Machine-learning estimates, not calculations

C on Hf's site next to Si on Hf's site in baddeleyite-type HfO2 was studied in ML-estimated HSE06, where its defect-pair binding energy for C_Hf(0) + Si_Hf(0) → C_Hf–Si_Hf(0) equals 1.17 eV.